Estimates, from a fitted model

# ML-estimated melting point T_m [K]; ML-estimated elastic modulus [GPa]; ML-estimated heat of formation [eV/atom]; ML-estimated bulk modulus B [GPa]
NaSe0.9S0.1CN 542 17.7 -0.27 14.8
Na3Y2F9 1120 79 -3.9 63
selenium tetrafluoride 250 17.9 -1.7 10.8
iodine monofluoride 352 18.9 -0.9 11.7
CaNaAs [Pnma] 1468 63 -1.0 40.3
Pd2Ir 1918 249 0.08 240
Co8In9Tm26 1222 90 -0.46 66
SbF5 [P63/mmc] 350 31.6 -2.3 13.2
bismuth monoxide 1064 76 -1.0 72
YSm 1359 52 -0.05 39.4
In2Sc 1338 86 -0.50 70
Li3SbSe3 888 34.3 -1.0 24.9
Rb3EuCl6 [Fm-3m] 994 19.1 -2.3 16.4
boron monoxide 1035 100 -2.1 43.1
NaSn(ZrO3)2 1977 194 -3.0 149
FeAl2S4 1482 78 -1.2 59
Pd3O2S2 1094 74 -0.50 86
RbS4 522 16.1 -0.52 10.6
Cu2Te3 814 44.8 -0.11 42.2
CdEuSr4Si3S12 1480 55 -1.7 48.7
SrClBr [Pnma] 1027 38.2 -2.7 34.9
FeCaF4 1291 78 -3.3 81
Sr3RbI6Cl 886 20.9 -2.0 17.4
LiSn2 669 42.2 -0.25 39.0